# ML estimates for real and hypothetical materials

crystal  symmetry  system  functional  ionization potential [eV]
(112) GaBAs2 surface  P-4m2  from the bulk band edges  ML-r²SCAN  4.9
(131) Ca3CrN3 surface  Cmcm  from the bulk band edges  ML-r²SCAN  3.0
LaTa3O9  P21/m  (10-2) surface, from the bulk band edges  ML-HSE06  8.0
(21-30) ordered Na0.5Li0.5Hg2BrO2 surface  P6_222  from the bulk band edges  ML-HSE06  6.7
(01-1) RbGdMo2O8 surface  P-1  from the bulk band edges  ML-r²SCAN  7.4
(001) CdAlSiAs3 surface  P2_1  from the bulk band edges  ML-r²SCAN  5.3
(001) Li4Mg14ScAl5Au2O26 surface  P4/mmm  from the bulk band edges  ML-HSE06  4.7
(101) AmCuTeF surface  P4/nmm  from the bulk band edges  ML-r²SCAN  3.3
(001) BrO2F surface  P2_12_12_1  from the bulk band edges  ML-r2SCAN+rVV10  8.8
(102) Cs2CdSnTe4 surface  I-42m  from the bulk band edges  ML-r²SCAN  4.5
YCl3  P63cm  (11-20) surface, from the bulk band edges  ML-HSE06  8.9
(001) C4H14MgCl4Sb2 surface  P2_1/c  from the bulk band edges  ML-HSE06  6.6
Cs3VCl6  C2/c  (111) surface, from the bulk band edges  ML-r2SCAN+U+rVV10  5.5
(112) In8AlAs9 surface  I-4m2  from the bulk band edges  ML-HSE06  5.2
(10-11) NiMn(AsO4)2 surface  P-3m1  from the bulk band edges  ML-r2SCAN+U  8.4
Ca2PoO4  I4/mmm  (103) surface, from the bulk band edges  ML-HSE06  4.5
(110) Ba4Sr2Sn3Mo3S18 surface  P-1  from the bulk band edges  ML-HSE06  5.4
BiSnI5  C2/m  (100) surface, from the bulk band edges  ML-HSE06  6.3
(101) LiBeSb surface  P4/nmm  from the bulk band edges  ML-HSE06  3.5
(01-11) C18H4F10N2O surface  P-3  from the bulk band edges  ML-HSE06  6.7
(130) Bi2TiWO8 surface  P222_1  from the bulk band edges  ML-r²SCAN  7.0
(001) RuAsSe surface  P2_1/c  from the bulk band edges  ML-HSE06  5.5
(11-1) Sr2(O2)F2 surface  C2/m  from the bulk band edges  ML-HSE06  5.8
(001) SrCu2O4 surface  I4_1/a  from the bulk band edges  ML-HSE06  6.3
(101) BiSBr surface  Pnma  from the bulk band edges  ML-HSE06  7.0
(010) GeSe surface  Cmcm  from the bulk band edges  ML-HSE06  4.6
(201) LiAg2VO4 surface  P2/c  from the bulk band edges  ML-r²SCAN  5.7
(031) In10Ag5Sb2As3Se10 surface  Imm2  from the bulk band edges  ML-r2SCAN+rVV10  5.1
(11-25) Ba2Ga2O5 surface  P3_1  from the bulk band edges  ML-HSE06  6.1
(100) CB2 surface  Pa-3  from the bulk band edges  ML-r²SCAN  5.5
(111) Ra2CaMoO6 surface  Fm-3m  from the bulk band edges  ML-r²SCAN  3.3
(001) Pb(N3)Cl surface  P2_1/m  from the bulk band edges  ML-HSE06  7.2